Learned estimates of DFT results for possibly hypothetical materials (not first-principles results).

We ran ML-r2SCAN on CoAg3 in I4/mmm and found that its interband contribution to ε$_2$ at 1.25 eV is 29.7.

When Mg$_2$Zr$_2$ZnAg in P6$_3$/mmc, #194 is calculated with ML-r2SCAN, the interband contribution to ε$_2$ at 1.25 eV is 32.1.

We ran ML-r2SCAN on Ga$_3$Fe$_6$Cu$_7$Ni$_2$ in P6$_3$/mmc, #194 and found that its interband contribution to ε$_2$ at 1.25 eV is 30.0.

When Sr$_2$MgGa$_7$ in P4mm, #99 is calculated with ML-r2SCAN, the interband contribution to ε$_2$ at 1.25 eV is 22.5.

We ran ML-r2SCAN on Sc$_2$Cu$_3$Ag$_3$ in P-6m2, #187 and found that its interband contribution to ε$_2$ at 1.25 eV is 21.4.

When La$_2$Au$_5$Cr$_8$Si$_2$ in Cmmm, #65 is calculated with ML-r2SCAN, the interband contribution to ε$_2$ at 1.25 eV is 26.5.

When Ca5NAu6 in Cmmm is calculated with ML-r2SCAN, the interband contribution to ε$_2$ at 1.25 eV is 10.8.

When Ba$_2$Pt$_6$GaBi in P4mm, #99 is calculated with ML-r2SCAN, the interband contribution to ε$_2$ at 1.25 eV is 29.4.

We ran ML-r2SCAN on Ca$_2$ZnIr$_2$ in Immm, #71 and found that its interband contribution to ε$_2$ at 1.25 eV is 15.8.

When Zr$_3$Mg in Pmma, #51 is calculated with ML-r2SCAN, the interband contribution to ε$_2$ at 1.25 eV is 38.6.

We ran ML-r2SCAN on Ag4InGa in C2/m and found that its interband contribution to ε$_2$ at 1.25 eV is 25.5.

When Li$_3$Ga$_6$Co$_7$Ni$_4$Au in C2/m, #12 is calculated with ML-r2SCAN, the interband contribution to ε$_2$ at 1.25 eV is 28.8.

When ScHf$_2$Pd$_4$Si$_4$ in Immm, #71 is calculated with ML-r2SCAN, the interband contribution to ε$_2$ at 1.25 eV is 20.8.

We ran ML-r2SCAN on BaCu4Sb3 in P4/mmm and found that its interband contribution to ε$_2$ at 1.25 eV is 14.7.

We ran ML-r2SCAN on Ba2Au7Ga in P-4m2 and found that its interband contribution to ε$_2$ at 1.25 eV is 25.7.

We ran ML-r2SCAN on Y2Ni2Zn in Cmmm and found that its interband contribution to ε$_2$ at 1.25 eV is 26.2.

When Hf$_2$Zr$_2$Al$_3$Co$_6$Si$_5$ in P6$_3$/mmc, #194 is calculated with ML-r2SCAN, the interband contribution to ε$_2$ at 1.25 eV is 23.8.

We ran ML-r2SCAN on V2Mo2Al in Cmmm and found that its interband contribution to ε$_2$ at 1.25 eV is 39.6.

We ran ML-r2SCAN on YMg2PtZn in I4mm and found that its interband contribution to ε$_2$ at 1.25 eV is 22.4.

We ran ML-r2SCAN on Au$_2$SnIn$_9$ in P4/mmm, #123 and found that its interband contribution to ε$_2$ at 1.25 eV is 47.6.

We ran ML-r2SCAN on Zr$_2$Cr$_4$Co$_3$Si$_6$ in R3m, #160 and found that its interband contribution to ε$_2$ at 1.25 eV is 28.0.

We ran ML-r2SCAN on Pd4Cu3Ga in I4/mmm and found that its interband contribution to ε$_2$ at 1.25 eV is 32.9.

We ran ML-r²SCAN+rVV10 on Eu$_6$Rh$_2$Cu in P321, #150 and found that its interband contribution to ε$_2$ at 1.25 eV is 23.4.

When SrAu$_6$Sb$_2$ in P-3m1, #164 is calculated with ML-r2SCAN, the interband contribution to ε$_2$ at 1.25 eV is 29.3.